Machine-learning estimates for materials that may not exist.

ML-r2SCAN+rVV10 with HSE06 band edges run on Fe(110) contact to 1L-GaSe (remark: this method failed a lab check) finished: electron barrier = 0.8 eV
ML-r2SCAN+rVV10 with HSE06 band edges run on monolayer PbI2 on Cu(111) (remark: this method failed a lab check) finished: electron barrier = -0.1 eV
ML-r2SCAN+rVV10 with HSE06 band edges run on Ga(010) contact to 1L-InSe (remark: this method failed a lab check) finished: electron barrier = 0.3 eV
ML-r2SCAN+rVV10 with HSE06 band edges run on Bi(01-12) contact to 1L-MoSe2 (remark: this method failed a lab check) finished: electron barrier = 0.6 eV
ML-r2SCAN+rVV10 with HSE06 band edges run on Rh(111) contact to 1L-GaSe (remark: this method failed a lab check) finished: electron barrier = 1.1 eV
ML-r2SCAN+rVV10 with HSE06 band edges run on TiC(100) contact to 1L-ZrNCl (remark: this method failed a lab check) finished: electron barrier = 0.2 eV
ML-r2SCAN+rVV10 with HSE06 band edges run on monolayer MoS2 on TiSe2 (remark: this method failed a lab check) finished: electron barrier = 1.2 eV
ML-r2SCAN+rVV10 with HSE06 band edges run on Au(110) contact to 1L-α-In2Se3 (octahedral In down) (remark: this method failed a lab check) finished: electron barrier = -0.5 eV
ML-r2SCAN+rVV10 with HSE06 band edges run on ZrC(100) contact to 1L-MoSSe (S side down) (remark: this method failed a lab check) finished: electron barrier = 0.1 eV
ML-r2SCAN+rVV10 with HSE06 band edges run on PtTe contact to 1L-WSSe (Se side down) (remark: this method failed a lab check) finished: electron barrier = 1.4 eV
ML-r2SCAN+rVV10 with HSE06 band edges run on NbSe2 contact to 1L-HfSe2 (remark: this method failed a lab check) finished: electron barrier = 0.9 eV
ML-r2SCAN+rVV10 with HSE06 band edges run on Os(10-10) contact to 1L-WSSe (Se side down) (remark: this method failed a lab check) finished: electron barrier = 1.0 eV
ML-r2SCAN+rVV10 with HSE06 band edges run on Ti(10-11) contact to 1L-PdSe2 (remark: this method failed a lab check) finished: electron barrier = 1.2 eV
ML-r2SCAN+rVV10 with HSE06 band edges run on monolayer TiS3 on Al(111) (remark: this method failed a lab check) finished: electron barrier = 0.2 eV
ML-r2SCAN+rVV10 with HSE06 band edges run on Mo(111) contact to 1L-WSi2N4 (remark: this method failed a lab check) finished: electron barrier = 0.3 eV
ML-r2SCAN+rVV10 with HSE06 band edges run on Ga(010) contact to 1L-Bi2Se3 (remark: this method failed a lab check) finished: electron barrier = -0.8 eV
ML-r2SCAN+rVV10 with HSE06 band edges run on CuZn(110) contact to 1L-SnSe (remark: this method failed a lab check) finished: electron barrier = 0.8 eV
ML-r2SCAN+rVV10 with HSE06 band edges run on monolayer WSe2 on TaS2 (remark: this method failed a lab check) finished: electron barrier = 1.9 eV
ML-r2SCAN+rVV10 with HSE06 band edges run on NbC(100) contact to 1L-BiOBr (remark: this method failed a lab check) finished: electron barrier = -0.6 eV
ML-r2SCAN+rVV10 with HSE06 band edges run on PdTe2 contact to 1L-ZrS2 (remark: this method failed a lab check) finished: electron barrier = 0.3 eV
ML-r2SCAN+rVV10 with HSE06 band edges run on Mg(0001) contact to 1L-antimonene (remark: this method failed a lab check) finished: electron barrier = 0.7 eV
ML-r2SCAN+rVV10 with HSE06 band edges run on Rh(110) contact to 1L-WSSe (S side down) (remark: this method failed a lab check) finished: electron barrier = 0.8 eV
ML-r2SCAN+rVV10 with HSE06 band edges run on monolayer WSi2N4 on IrTe2 (remark: this method failed a lab check) finished: electron barrier = 2.0 eV
ML-r2SCAN+rVV10 with HSE06 band edges run on Sn(101) contact to 1L-α-In2Se3 (tetrahedral In down) (remark: this method failed a lab check) finished: electron barrier = 0.3 eV
ML-r2SCAN+rVV10 with HSE06 band edges run on Sb(0001) contact to 1L-BiOI (remark: this method failed a lab check) finished: electron barrier = -0.3 eV
ML-r2SCAN+rVV10 with HSE06 band edges run on TaN(100) contact to 1L-MoSi2N4 (remark: this method failed a lab check) finished: electron barrier = -0.1 eV
ML-r2SCAN+rVV10 with HSE06 band edges run on monolayer HfS2 on Zn(10-10) (remark: this method failed a lab check) finished: electron barrier = 0.3 eV
ML-r2SCAN+rVV10 with HSE06 band edges run on monolayer ZrS3 on TaS2 (remark: this method failed a lab check) finished: electron barrier = 1.4 eV
ML-r2SCAN+rVV10 with HSE06 band edges run on WSi2(110) contact to 1L-PdSe2 (remark: this method failed a lab check) finished: electron barrier = 0.9 eV
ML-r2SCAN+rVV10 with HSE06 band edges run on Ta2Se contact to 1L-SnSe (remark: this method failed a lab check) finished: electron barrier = 0.6 eV
ML-r2SCAN+rVV10 with HSE06 band edges run on NiTe2 contact to 1L-Bi2Se3 (remark: this method failed a lab check) finished: electron barrier = -0.6 eV
ML-r2SCAN+rVV10 with HSE06 band edges run on Pd(100) contact to 1L-α-In2Se3 (octahedral In down) (remark: this method failed a lab check) finished: electron barrier = -0.2 eV